Within ML-r2SCAN, LuCuO₂ (R3̄m) is found to have a bulk modulus of 138 GPa.
Within ML-r2SCAN+U+rVV10, LiPbWF₈ (Pnma) is found to have a bulk modulus of 39.8 GPa.
Within ML-r2SCAN+U, Li₂Ca₃La₃Fe₂O₁₂ (P1̄) is found to have a bulk modulus of 121 GPa.
CrPt9Ti2 (P4/mmm) was studied in ML-r2SCAN, where its bulk modulus equals 251 GPa.
Within ML-r2SCAN, CaPa₁₂Sn₁₂Ir₇Pd₄ (Pmm2) is found to have a bulk modulus of 124 GPa.
Au3AsSe7 (R3) was studied in ML-r2SCAN+rVV10, where its bulk modulus equals 26.9 GPa.
Bi₃AsLa₂ (Immm) was studied in ML-r2SCAN, where its bulk modulus equals 55 GPa.
ZnBi2AsRh2S6 (Fd-3m) was studied in ML-r2SCAN, where its bulk modulus equals 87 GPa.